# Machine-learning estimates for real and hypothetical materials

Crystal & Space group & System & Functional & Electron affinity [eV] \\
\hline
Mg2N3Ta(010) surface & #36 & from the bulk band edges & ML-HSE06 & 0.92 \\